formula & symmetry & functional & effective hole mass [m_0] \\
\hline
BaB2H8 & I4_1/acd & ML-r2SCAN & 2.11 \\
nickel metasilicate & R-3 & ML-r²SCAN+U & 6.0 \\